These calculated values have been blurred a little, so none is exact

1. hafnium oxide HfO₂ in Pca2₁, #29, Ta dopant on a Hf site adjacent to H at an interstitial site: approximate HSE charge-state transition level (3-/2-) referenced to the VBM 4.62 eV